- Rb4GeSiSe6 [Cm]: ML-r2SCAN+rVV10, without spin-orbit coupling, averaged at 300 K, over all directions mean hole effective mass m_h* 3.5 m_0
- AlCa3K3Sb4 [P6_3mc, no. 186]: ML-r2SCAN+rVV10 hole mass 0.51 m_0
- V2HfB6TeO19 [P2/m, no. 10]: ML-DFT (r2SCAN) hole mass 6.7 m_0
- HfRuI6 [P31m]: ML-r2SCAN+rVV10 hole mass 5.6 m_0
- LaGd7Te8Br8 [R3]: ML-r2SCAN+rVV10 hole mass 1.08 m_0
- BaAgTe2 [C2/c]: ML-DFT (r2SCAN) hole mass 0.87 m_0
- Sr4Ta2O9 [C2/c]: ML-DFT (r2SCAN) hole mass 9.8 m_0
- CrGe2F6 [C2/c, no. 15]: ML-r2SCAN+U+rVV10 hole mass 18.0 m_0
- ZnGdKTe3 [P2_1/c, no. 14]: ML-r2SCAN+rVV10 hole mass 0.60 m_0
- TlRb2CsBr4 [P2/m, no. 10]: ML-r2SCAN+rVV10 hole mass 3.8 m_0
- PtS2O6F2 [P-3, no. 147]: ML-r2SCAN+rVV10 hole mass 5.1 m_0
- Zn2Cr2O8·H2O [C2/c, no. 15]: ML-r2SCAN+rVV10 hole mass 3.03 m_0
- Rb2GeCl5F [I4mm, no. 107]: ML-r2SCAN+rVV10 hole mass 1.77 m_0
- C16H17BrLu2O4 [P-1]: ML-r2SCAN+rVV10 hole mass 9.1 m_0
- Mg4Te3O [P-43m]: ML-r2SCAN+rVV10 hole mass 0.97 m_0
- Ti2Pr2O7 [Fd-3m, no. 227]: ML-DFT (r2SCAN) hole mass 1.84 m_0